Machine-learning estimates, not calculations

According to estimated HSE06, the 1NN complex of N substituting for O with the N interstitial in monoclinic HfO2 in P21/c (remark: shallow levels aren't counted) has a location of ε(+6/+4) above the valence band edge of 0.53 eV.
According to estimated HSE06, a complex of Ag replacing a Si atom and Te at a Si site in diamond cubic Si in Fd-3m has a fixed-charge binding energy for Ag_Si(0) + Te_Si(+2) → Ag_Si–Te_Si(+2) of 0.98 eV.